These calculated values have been blurred a little, so none is exact

- monoclinic HfO2, N-Al pair (NO–AlHf): approximate HSE06 hybrid DFT (remark: Al_Hf–N_O(+4) has rearranged away from the named sites) trap depth Ec − Et (+3/+4) 4.96 eV